Neural-network predictions for materials that may not exist:

ML-r2SCAN gives a neutral nickel vacancy defect in Ta4CoNi (No. 124) (in the nickel-rich limit) a formation energy of 2.66 eV. ML-r2SCAN predicts that a film of crystalline MgCd on Al2O3, interfacial oxygen 4.5 nm⁻² (remark: a learned potential made the glass) has a unrelaxed work of separation of 3.14 J/m². ML-HSE06 predicts that Pr3Si2Te8Br (No. 15) has an electronic permittivity of 8.1. ML-HSE06 predicts that Tm(HSeO2)3 (No. 160) (remark: 4f levels left out) has an estimated band gap of 5.12 eV. ML-r2SCAN+U predicts that MnGa2NiBi4O12 (No. 8) (remark: without LO-TO splitting) has a highest zone-center phonon of 687 cm-1. ML-r2SCAN+rVV10 gives a-C60B28N12 (3.259 g/cm3) (remark: a learned potential made the glass) a formation energy of 0.34 eV/atom. ML-RPBE predicts that a (112)-oriented surface of HfZrAu3Ga2Ge (No. 25) has an adsorption energy of H by RPBE of -0.22 eV. ML-r2SCAN predicts that a (001)-oriented surface of CdPF5 (No. 14) has an ionization potential of 7.44 eV. ML-r2SCAN predicts that Y3CBi (P4/mbm) has a resistivity at 300 K of 63 μΩ cm. ML-PBEsol predicts that Mn2GaSi (P-31m) has a formation energy of -0.20 eV/atom. ML-r2SCAN predicts that AlAsTe3 (No. 15) (temperature: 300) has a mean lattice thermal conductivity with one isotope of each element at 300 K by the Boltzmann equation in r2SCAN of 0.77 W/(m K). ML-r2SCAN predicts that Gd2ZrO5 (No. 59) has a bulk modulus of 145 GPa. ML-HSE06+SOC gives the SiGe (Ge content 12.5%)/SiGe (Ge content 21.875%) interface, pseudomorphic on Si(001) (remark: this method failed a lab check) an electron barrier from the first layer into the second of 0.03 eV. ML-HSE06 gives Sc2MnH6 (No. 225) an estimated band gap of 0.00 eV. ML-r2SCAN+rVV10 with HSE06 band edges predicts that the single-layer MoSSe (S side down)/ZrSiTe interface (remark: this method failed a lab check) has an electron barrier of 0.63 eV. ML-r2SCAN+rVV10 gives Tb2Zn3Ga2PbSe10 (P21/c) (at 300 K) an isotopically pure lattice thermal conductivity of 0.59 W/(m K). ML-r2SCAN predicts that Li6UHf2N6 (Cmmm) has a formation energy of -1.24 eV/atom. ML-r2SCAN with HSE06 band edges predicts that GaP(100) contacted by YGa (remark: this method failed a lab check) has an electron barrier of 0.91 eV. ML-r2SCAN gives Zn3Si2O7 (No. 4) a bulk modulus of 89 GPa. ML-r2SCAN predicts that Hf4NbN5 (No. 194) has an estimated band gap of 0.00 eV. ML-HSE06 gives As on Se's site in Bi2Se3 (R-3m) (remark: further charges may be stable) a transition level above valence band (+1/0) of 0.14 eV. ML-r2SCAN gives Y6Ti4Al6Ni15 (No. 139) a formation energy of -0.54 eV/atom. ML-HSE06 predicts that the (100) surface of BaFeP2O7 (P21/c) (from the bulk band edges) has an ionization potential of 4.29 eV. ML-r2SCAN predicts that K2PdTe (No. 63) has a shear modulus of 8.8 GPa. ML-r2SCAN+rVV10 gives Im-3m Na(100) on Pmmn Cu3Al(100) (remark: this method failed a lab check) a work of separation of 1.21 J/m². ML-r2SCAN predicts that YTm4Fe3Si4C2 (No. 12) has a bulk modulus of 106 GPa. ML-r2SCAN predicts that La2Cu2Sn2As2S9 (No. 62) (remark: without LO-TO splitting) has a highest zone-center phonon of 373 cm-1. ML-r2SCAN+rVV10 with HSE06 band edges predicts that calcium replacing nitrogen in C9H5N3 (No. 14) (remark: further charges may be stable) has a transition level above valence band (0/-1) of 2.36 eV. ML-r2SCAN predicts that a (11-21)-oriented surface of Na3IrGa2Nb3 (No. 189) has a surface energy of 0.72 J/m2. ML-r2SCAN gives amorphous 45.9SiO2–15.9La2O3–26.8MgO–11.5Y2O3 (mol%) (remark: a learned potential made the glass) a formation energy of -3.33 eV/atom. ML-r2SCAN predicts that Ra2Sr(BO3)2 (No. 12) (300 K) has an isotopically pure lattice thermal conductivity of 1.66 W/(m K). ML-r2SCAN+U gives Ni3Ge2O5(OH)4 (No. 136) an electron effective mass of 0.42 m_e.